ML estimates for possibly hypothetical materials (not first-principles results):

Compound  Symmetry  System  Functional  Remark  Result
junction between HgSe and Mg₀.₁₂₅Cd₀.₂₅Zn₀.₆₂₅O on ZnO(0001)  -  -  ML-HSE06 with spin–orbit coupling  this method failed a lab check  conduction-band edge of Mg₀.₁₂₅Cd₀.₂₅Zn₀.₆₂₅O above that of HgSe 0.98 eV
(112̄2)-oriented LaScZn₄ surface  P6/mmm  -  ML-RPBE  -  adsorption energy of atomic hydrogen at the GGA-RPBE level -0.48 eV
La2ZnPtO6  P21/c  H on O's site  ML-r2SCAN with HSE06 band edges  further charges may be stable  transition level ε(0/-1) measured from the VBM 2.17 eV
HfSe₂ monolayer contacted by Mo(110)  -  -  ML-r2SCAN+rVV10  -  work of adhesion W_adh for rigid separation 1.57 J/m^2
SnSe monolayer contacted by ZrSiSe  -  -  ML-r2SCAN+rVV10  -  work of adhesion W_adh for rigid separation 0.38 J/m^2
a-Si₁₀As₃₄S₅₆ (at.%)  -  -  ML-r2SCAN+D3  a learned potential made the glass  energy of formation (E_form) -0.23 eV atom⁻¹
Zr3Nb  P63/mmc  (20-21) surface  ML-DFT-r2SCAN  -  surface energy per unit area 1.79 J/m^2
SrMg₂In₆  P6/mmm  -  ML-DFT-r2SCAN  -  bulk elastic modulus 39.7 GPa
Nd2S2Te  Pnma  -  ML-DFT-r2SCAN  -  bulk elastic modulus 64 GPa
junction between In₀.₂₅Ga₀.₇₅As₀.₁₈₇₅Sb₀.₈₁₂₅ and Al₀.₃₁₂₅Ga₀.₆₈₇₅P₀.₁₂₅Sb₀.₈₇₅ on In₀.₂₅Al₀.₇₅Sb(001)  -  -  ML-HSE06 with spin–orbit coupling  this method failed a lab check  valence-band edge of In₀.₂₅Ga₀.₇₅As₀.₁₈₇₅Sb₀.₈₁₂₅ above that of Al₀.₃₁₂₅Ga₀.₆₈₇₅P₀.₁₂₅Sb₀.₈₇₅ 0.09 eV
InO(NO3)  I-4  -  ML-r2SCAN+rVV10  -  bulk elastic modulus 13.7 GPa
Rb₈TaV₃Ag₄O₁₆  Fddd  -  ML-r2SCAN+rVV10  -  effective mass of a hole (m*h) 3.6 m_e